Approximate values from a learned model for real and hypothetical materials (not simulated directly)

- glassy S-As (42 at.% As, balance S): ML-r2SCAN+rVV10 (remark: a learned potential made the glass) density 3.15 g/cm³
- amorphous Zr54Ta18Hf17Si11 oxynitride with 37% N: ML-r2SCAN+rVV10 (remark: a learned potential made the glass) density 6.76 g/cm³
- glassy Se-Sr-Ga (21 at.% Sr and 19 at.% Ga, balance Se): ML-r2SCAN+rVV10 (remark: a learned potential made the glass) density 4.63 g/cm³
- glassy SiBAlON (26 at.% Si, 7.6 at.% B, 6.4 at.% Al, 34.2 at.% O and 25.8 at.% N): ML-r2SCAN+rVV10 (remark: a learned potential made the glass) density 2.60 g/cm³
- glassy tin lanthanum oxide (La/(Sn+La) = 0.25): ML-r2SCAN+rVV10 (remark: a learned potential made the glass) density 6.44 g/cm³
- glassy hafnium aluminum silicon oxide (Hf₀.₈₇Al₀.₀₇Si₀.₀₆O₁.₉₆₅): ML-r2SCAN+rVV10 (remark: a learned potential made the glass) density 8.75 g/cm³
- a-Mo-Al-B (34 at.% Al and 4 at.% B, balance Mo): ML-r²SCAN (remark: a learned potential made the glass) density 7.53 g/cm³
- amorphous In60W23Zn17 oxide: ML-r2SCAN+rVV10 (remark: a learned potential made the glass) density 6.81 g/cm³
- glassy Se-Ge-As (17 at.% Ge and 10 at.% As, balance Se): ML-r2SCAN+rVV10 (remark: a learned potential made the glass) density 4.20 g/cm³
- amorphous Hf44B30Zr26 oxide: ML-r2SCAN+rVV10 (remark: a learned potential made the glass) density 6.58 g/cm³
- amorphous As70Pd25P5 oxide: ML-r2SCAN+rVV10 (remark: a learned potential made the glass) density 4.42 g/cm³
- glassy indium zinc tin tungsten oxide (Zn/(In+Zn+Sn+W) = 0.35, Sn/(In+Zn+Sn+W) = 0.07, W/(In+Zn+Sn+W) = 0.07): ML-r2SCAN+rVV10 (remark: a learned potential made the glass) density 6.61 g/cm³
- amorphous Cr52B29W19: ML-r²SCAN (remark: a learned potential made the glass) density 9.97 g/cm³
- amorphous Sb43Ge15S35Se7: ML-r2SCAN+rVV10 (remark: a learned potential made the glass) density 4.65 g/cm³
- amorphous Cu59Hf41 oxynitride with 14% N: ML-r2SCAN+rVV10 (remark: a learned potential made the glass) density 7.82 g/cm³
- amorphous Sr55Hf45 oxide: ML-r2SCAN+rVV10 (remark: a learned potential made the glass) density 6.49 g/cm³